A fitted model's guesses:

| formula | symmetry | functional | formation energy [eV per atom] |
|---|---|---|---|
| Al6Ni2Bi4Se5 | C2/m | ML-r2SCAN+rVV10 | -0.5 |
| SnCa2SrTe4 | No. 42 | ML-r2SCAN meta-GGA | -1.5 |
| Mo4NH2 | Pbam | ML-r2SCAN meta-GGA | -0.2 |
| Fe16ZrHf8Er3 | No. 216 | ML-r2SCAN meta-GGA | -0.1 |
| V2Ta2BaO11 | No. 166 | ML-r2SCAN+U | -3.0 |
| GaPtMo | No. 194 | ML-DFT (PBEsol) | -0.3 |
| C3H4KN9O3 | No. 2 | ML-r2SCAN+U | -0.2 |
| Cu4Ir3Mn | No. 166 | ML-r2SCAN meta-GGA | 0.0 |
| Al2GaPt3 | No. 12 | ML-r2SCAN meta-GGA | -0.9 |
| BeNbZr2B5 | No. 156 | ML-r2SCAN meta-GGA | -0.9 |
| Y12Zr12CsBr7S5I | No. 38 | ML-r2SCAN+rVV10 | -1.2 |
| Cr2LaRbO8 | No. 119 | ML-r2SCAN meta-GGA | -2.4 |
| ZnCu2O4 | No. 160 | ML-r2SCAN meta-GGA | -0.9 |
| ordered CoGa0.5Al0.5 | No. 225 | ML-r2SCAN+rVV10 | -0.4 |
| CaTiTa2O8 | No. 43 | ML-r2SCAN meta-GGA | -3.3 |
| Na2CaNpF8 | I-4m2 | ML-r2SCAN+U | -3.8 |
| HgI | I4/mmm | ML-r2SCAN+rVV10 | -0.3 |
| AlWTh | No. 216 | ML-r2SCAN meta-GGA | 0.1 |
| MoIn2O6 | No. 150 | ML-r2SCAN+U | -1.9 |
| Ga2Au8Si | No. 12 | ML-r2SCAN meta-GGA | 0.0 |
| Co2Zn13Te | P4/mmm | ML-r2SCAN meta-GGA | 0.0 |
| Co2Fe3Er | No. 191 | ML-r2SCAN meta-GGA | -0.1 |
| Pt6Pd4Ni5In2Mg | No. 164 | ML-r2SCAN meta-GGA | -0.3 |
| Be4MgSO4 | No. 9 | ML-r2SCAN+rVV10 | -2.6 |